Surrogate-model predictions

estimated r2SCAN predicts that migration of the platinum interstitial in zircon-type ZrSiO4 (neutral charge state) has a migration barrier of 0.59 eV.